1. orthorhombic O9Pb3Ti2Zr [Pmm2, no. 25], H_i center, in the growth limit that most favours this defect: ML-r2SCAN with HSE06 band edges (remark: further charges may be stable) formation energy with Fermi level in mid gap 0.6 eV
2. non-crystalline Si-Sr-Al-O-N (cation ratio Si:Sr:Al = 68:23:9, N/(N+O) = 0.49): ML-r2SCAN+rVV10 (remark: a learned potential made the glass) density 3.3 g/cm³
3. tetragonal Hf2RhSi2 [P4/mbm, no. 127]: ML-DFT (r2SCAN) plasma frequency 2.9 eV
4. In0.5Ga0.5As0.25P0.75/Ga0.75Al0.25As heterojunction on a (110) GaAs substrate: ML-HSE06 + spin-orbit coupling (remark: this method failed a lab check) hole barrier from the first layer into the second -0.1 eV
5. non-crystalline TaSiAlLaOx (Ta:Si:Al:La = 39:33:20:8): ML-DFT (r2SCAN) (remark: a learned potential made the glass) formation energy -3.0 eV/atom
6. monoclinic O4SSr [P2_1/c, no. 14]: ML-DFT (r2SCAN) hole mass 9 m_e
7. trigonal NiO6Sb2(10-11) [P321, no. 150]: ML-DFT (r2SCAN) surface energy 1.5 J/m2
8. C11H8N2OPbS [P-1]: ML-hybrid DFT (HSE06) estimated band gap 3.1 eV
9. orthorhombic ordered Cs0.75Na0.25Pb [Cmcm, no. 63]: ML-DFT (r2SCAN) (remark: without LO-TO splitting) top optical phonon 174 cm-1
10. body-centered cubic Ga [Im-3m, no. 229], dilute Ru dopant: ML-DFT (r2SCAN) heat of solution from its element -0.7 eV
11. bilayer TaTcTe4: ML-r2SCAN+rVV10 (remark: this method failed a lab check) work of separation 0.35 J/m²
12. ZrO2(110) [Fm-3m] on BiGaO3(001) [Pcca]: ML-r2SCAN+rVV10 with HSE06 band edges valence offset (film less substrate) -0.6 eV
13. film of SrHg(110) [Pm-3m] on InGaP2(100) [P-4m2] [zincblende (110)]: ML-r2SCAN+rVV10 (remark: this method failed a lab check) work of separation 1.5 J/m²
14. HfSi2 on O-terminated diamond(111): ML-DFT (r2SCAN) interface energy -5.6 J/m²
15. orthorhombic AlO4RbSi [Pna2_1, no. 33]: ML-DFT (r2SCAN) electronic permittivity 2.4
16. LiSrMnH6 [F-43m]: ML-DFT (r2SCAN) hole mass 15 m_e